Surrogate-model predictions

We ran surrogate r²SCAN+rVV10 on the Mo2C(110)/Au(001) interface (remark: this method has passed no lab check, and failed one on pairs that react) and found that its work of separation W_sep is 3.32 J m-2.